Surrogate-model predictions

[ML-estimated HSE06] diamond, C_i interstitial next to interstitial oxygen: binding energy of the 0 complex = 3.45 eV
[estimated r2SCAN] HfSiO4 (space group I41/amd), interstitial Co diffusion, zircon-type, charge +3: migration barrier = 1.01 eV
[ML-estimated HSE06] monoclinic ZrO2 (space group P21/c), As_Zr substitutional defect and the F-on-O substitution on neighbouring sites (remark: shallow levels aren't counted): transition level above valence band (0/-2) = 4.35 eV
[ML-estimated HSE06] zinc-blende GaAs, Si_Ga-Mn_i complex: binding energy for E_F pinned at mid-gap = -0.05 eV
[ML-HSE06] La2O3, Nb_i^+3, hexagonal: migration energy = 1.88 eV
[ML-HSE06] α-Al2O3, Na at a site normally held by Al paired with an extra Cu atom between lattice sites at nearest-neighbour distance (remark: shallow levels aren't counted): ε(0/-1) referenced to the valence band edge = 3.68 eV
[ML-HSE06] diamond cubic Si (space group Fd-3m), Cu on Si's site next to interstitial Li: binding energy for Cu_Si(-1) + Li_i(+1) → Cu_Si–Li_i(0) = 0.8 eV
[estimated HSE06] WS2 (space group P63/mmc), Zr interstitial [+4], bulk 2H: migration barrier = 1.57 eV